Estimates, from a fitted model

For each compound: ML-estimated fundamental gap [electron volts]; ML-estimated coefficient of thermal conductivity [W/(cm K)]; ML-estimated energy of formation [eV/atom]
InTe$_{0.8}$S$_{0.2}$: 0.57 0.0070 -0.43
Sr$_{0.6}$Ge$_{0.4}$Se: 1.7 0.0085 -1.43
Zn$_{0.99}$Cd$_{0.01}$O (P6$_3$mc): 3.2 0.276 -1.80
Na$_2$MnO$_2$ (Immm): 2.8 0.0371 -1.80
NaCd0.94Mg0.06P: 1.2 0.0196 -0.46
MgTe$_{0.6}$O$_{0.4}$: 2.7 0.0271 -1.74
GaAs0.44Sb0.56: 0.76 0.113 -0.29
Rb2InAgBr6: 2.4 0.0054 -1.35
Sr2YInTe5: 1.4 0.0072 -1.42
Gd$_2$Bi$_6$Se$_9$SO$_{29}$: 3.9 0.0102 -1.44
Ba0.9Sr0.1PrCuS3: 2.2 0.0107 -1.92
K$_{0.5}$GePb$_{1.75}$Se$_{3.75}$S$_{0.25}$: 1.4 0.00400 -0.54
Sr3Y6FeSe13: 1.5 0.0113 -2.03
La(CuS)2: 1.9 0.0116 -1.22
PI$_{0.78}$Br$_{2.22}$: 3.0 0.0082 -0.38
Bi$_{1.92}$O$_3$Pr$_{0.08}$ (Ia-3): 3.1 0.0113 -1.33
HfSb$_2$S$_5$: 1.6 0.0123 -0.83
Cs$_{0.3}$Rb$_{0.7}$SnI$_3$: 1.5 0.00302 -0.99
Tl2Pt(AlSe3)2: 1.4 0.0070 -0.67
Cd$_{0.6}$Zn$_{0.5}$S$_{0.5}$Se$_{0.4}$: 2.1 0.0300 -0.78
PtP$_2$H$_4$O$_8$: 3.2 0.0316 -1.62
La(InO$_2$)$_3$: 3.2 0.0430 -2.38
BiC4O8Rb: 3.4 0.0139 -1.38
BaHfF$_{5.99}$Cl$_{0.01}$ (P-1): 9.2 0.0189 -4.13